Estimates, from a fitted model

# ML-estimated total thermal conductivity [W/(m K)]; ML-estimated formation enthalpy [eV per atom]
As7Ho2Mn12 is 3.3, -0.49
Ba0.01CdSe0.99 is 5.4, -0.74
OSe is 3.7, -0.55
SbSiTi is 31, -0.54
FeNaO6S2 is 2.2, -1.6
HfSbZr is 14, -0.78
Y2CdSi0.7Ge1.3 is 12, -0.77
Na2Sb3 is 1.3, -0.28
F4GdRb is 2.6, -4.0
CeFe4Bi12 is 1.3, -0.04
Al2Ba5Mg2S10 is 1.1, -2.0
F8FeLi2Lu is 2.8, -3.4
Eu1.96La0.04B2O5 is 3.5, -3.1
Er3K3P4S16 is 1.2, -1.3
Eu2N6Zr3 is 6.0, -1.7
Na3P7Sn is 1.8, -0.35
AlFe2Nb is 20, -0.35
Fd-3m SnZn2S4 is 2.1, -0.76
Tb0.16Y3.84InNi is 1.2, -0.43
Ba3InSb3 is 0.77, -1.0
InSe8Ta4 is 1.3, -0.9
V2PdO6 is 7.4, -1.9
Br5Cd2Na is 0.71, -1.2
Hg0.89Mg0.11Te (F-43m, #216) is 0.8, -0.25